Nd14Co3Bi3Sb7O25 (space group I4/mmm) | ML-r2SCAN | bare plasma frequency ω$_{pl}$ 3.06 eV
Ba2HfMnO5 (space group Ima2) | ML-r2SCAN+U | effective mass of electrons 0.66 m_e
a-Sr$_{0.7}$Zr$_{0.3}$O$_{1.3}$ on top of GaN | ML-r2SCAN with hybrid band edges (remark: a learned potential made the glass; this method failed a lab check) | conduction-edge offset (barrier for electrons) 1.55 eV
V$_5$Ge$_3$ (space group I4/mcm, tetragonal), (114) slab | ML-r2SCAN | work function φ 4.21 eV
Cd$_3$PaCsAs$_8$ (space group Imm2, orthorhombic) | ML-r2SCAN | shear modulus G 19.2 GPa
OsBi$_3$O$_7$ (space group Amm2, orthorhombic), at 300 K | ML-r2SCAN | lattice thermal conductivity without isotope scattering 2.00 W m-1 K-1
MnTi$_{10}$Sb$_5$ (space group I422, tetragonal), (101) slab | ML-r2SCAN | specific surface energy 1.47 J m⁻²
K$_2$S (potassium sulfide) (space group Fm-3m, cubic), K-site Ge (Ge$_{\mathrm{K}}$), in the growth that favours it most | ML-r2SCAN+rVV10 with HSE06 band edges (remark: further charges may be stable) | defect formation energy at mid-gap 1.27 eV
Mg–Ba–Hf–O glass (22.6 at.% Mg, 13.1 at.% Ba, 9.5 at.% Hf and 54.8 at.% O) | ML-r2SCAN+rVV10 (remark: a learned potential made the glass) | per-atom formation energy -3.15 eV atom⁻¹
AlW$_2$P (space group P6$_3$/mmc, hexagonal), (20-23) slab | ML-r2SCAN | specific surface energy 1.82 J m⁻²
La$_3$LuO$_6$ (space group Pc, monoclinic), (111) slab | ML-r2SCAN | specific surface energy 0.92 J m⁻²
FeNb$_7$Mg$_{15}$Ge$_{16}$ (space group P4/mbm, tetragonal) | ML-r2SCAN | bulk modulus K 92 GPa
P (phosphorus) (space group Cmce, orthorhombic), substitutional C (C$_{\mathrm{P}}$) | ML-HSE06 (remark: further charges may be stable) | (0/-) acceptor level above the valence band 0.03 eV
BiLaCaSrO$_6$ (space group P2$_1$, monoclinic), (100) slab | ML-r2SCAN | specific surface energy 1.09 J m⁻²
Al$_2$Te$_2$Se (space group Cmc2$_1$, orthorhombic), (100) slab | ML-r2SCAN | ionization potential (IP) 5.95 eV
rhombohedral Bi$_2$Se$_3$(0001) covered by hexagonal LaCu$_2$(10-11) | ML-r2SCAN+rVV10 (remark: this method failed a lab check) | work of interfacial separation 1.75 J m⁻²
amorphous Ge24As17S57Se2 | ML-r2SCAN+D3 (remark: a learned potential made the glass) | ΔE$_{form}$ -0.19 eV atom⁻¹
TcBa$_2$AgO$_6$ (space group P2$_1$/c, monoclinic) | ML-r2SCAN | formation energy from the elements -2.04 eV atom⁻¹
Ga–O–N glass (44.4 at.% Ga, 33.3 at.% O and 22.2 at.% N) | ML-HSE06 (remark: a learned potential made the glass) | predicted energy gap including band tails 3.05 eV
BeBr2 (space group P63mc) | ML-r2SCAN+rVV10 | effective mass of a hole (m*$_h$) 2.38 m_e
CsHSeO$_4$ (cesium hydrogen selenate) (space group P2$_1$/c, monoclinic) | ML-HSE06 | predicted band-gap energy 6.03 eV
Y–Si–Sc–Al–O glass (21.3 at.% Y, 9.9 at.% Si, 4.2 at.% Sc, 2.7 at.% Al and 62 at.% O) | ML-HSE06 (remark: a learned potential made the glass) | predicted energy gap including band tails 5.43 eV
VS$_2$/monolayer InSe junction | ML-r2SCAN+rVV10 with HSE06 band edges (remark: this method failed a lab check) | electron barrier height 1.40 eV
In$_5$Rb$_5$I$_4$Br$_6$ (space group R-3m, rhombohedral) | ML-r2SCAN | electronic contribution to the dielectric constant 3.79